| compound | space group | system | theory | remark | result |
|---|---|---|---|---|---|
| a-Si₀.₆₆Ba₀.₂B₀.₁₄OxNy (N/(N+O) = 0.53) | - | - | ML-r²SCAN+rVV10 | a learned potential made the glass | Young's modulus 91 GPa |
| Tb7YLuCu7S7O10 | R-3m | - | ML-r2SCAN | 4f levels left out | estimated VBM–CBM gap 2.16 eV |
| orthorhombic Ti₃InAg₄Ge₃Ru₆ | Cmmm, #65 | - | ML-r2SCAN | - | plasma frequency 2.94 eV |
| monoclinic Na₂Tl₂PtO₆ | C2/m, #12 | - | ML-r2SCAN | - | G 35.3 GPa |
| tetragonal Nb₃S₂Se₄ | P-4m2, #115 | - | ML-r²SCAN+rVV10 | - | plasma frequency 1.75 eV |
| trigonal C₇H₈O | P31c, #159 | - | ML-r2SCAN | - | bulk modulus B 10.2 GPa |
| CdIn3AsSe4 | C2221 | - | ML-r²SCAN+rVV10 | - | static dielectric constant 10.9 |
| orthorhombic Sr₃DyCu₂O₈ | Amm2, #38 | Dy and Sr on each other's sites, charge: 0 | ML-r2SCAN | - | total energy change on exchanging the positions of two nearby atoms 0.31 eV |
| junction between In₀.₁₂₅Ga₀.₈₇₅As₀.₀₆₂₅P₀.₉₃₇₅ and GaAs₀.₈₁₂₅Sb₀.₁₈₇₅ on InP(001) | - | - | ML-HSE06 + spin-orbit coupling | this method failed a lab check | valence band offset ΔEv (positive if lower in GaAs₀.₈₁₂₅Sb₀.₁₈₇₅) -0.34 eV |
| Li4Y3CrSeS7 | P21/c | - | ML-r2SCAN | - | effective mass (holes) 1.15 mₑ |
| trigonal Pt₃Dy₂Se₉ | P31m, #157 | carriers: electrons | ML-HSE06 with spin-orbit coupling where it matters, over all directions | - | me* 0.55 mₑ |
| junction between PbTiO₃ and SrHf₀.₇₅Sn₀.₂₅O₃ on PbTiO₃(001) | - | - | an ML model of a dielectric-dependent hybrid + spin-orbit coupling | this method failed a lab check | valence band offset ΔEv (positive if lower in SrHf₀.₇₅Sn₀.₂₅O₃) 1.60 eV |
| amorphous Si62Y22B16 oxide | - | - | ML-r²SCAN+rVV10 | a learned potential made the glass | formation energy -3.09 eV atom⁻¹ |
| Sr4CaO5 | R-3m | - | ML-r²SCAN+rVV10 | - | effective mass (holes) 1.80 mₑ |
| LiLa2AgTe4 | P21 | neutral Te vacancy, Te-rich | ML-r²SCAN+rVV10 | - | defect formation enthalpy ΔHf 2.85 eV |
| amorphous SiO2/HfO2 with an oxide layer of 50% C and 50% Tm | - | - | ML-r2SCAN | a learned potential made the glass; this method failed a lab check; the HfO2 is largely crystalline | Vth shift -0.335 V |
| CaSiO3 | C2/c | (10-1) surface | ML-r2SCAN | - | ionization energy 7.11 eV |
| orthorhombic LuFe₂C₂ | Fddd, #70 | (001) slab | ML-RPBE | - | E_ads of OH (RPBE) -1.87 eV |
| hexagonal Y₃Al₄Ge₂ | P-62m, #189 | - | ML-r2SCAN | - | intrinsic resistivity at 300 K 43.4 uOhm cm |
| PbZr3O2 | Immm | - | ML-r²SCAN+rVV10 | - | bulk modulus B 139 GPa |
| monoclinic La₃SrMg | C2/m, #12 | - | ML-r2SCAN | - | plasma frequency 1.92 eV |
| monoclinic Sr₂Eu₃Sb₄ | P2₁/c, #14 | - | ML-r²SCAN+rVV10 | - | bulk modulus B 38.5 GPa |
| PaNS | P4/nmm | (102) surface, from the bulk band edges | ML-r2SCAN | - | ionization energy 5.11 eV |
| Ta₅As₄ contact on GaN(000-1) | - | - | ML-r2SCAN | - | energy per unit interface area 1.41 J m-2 |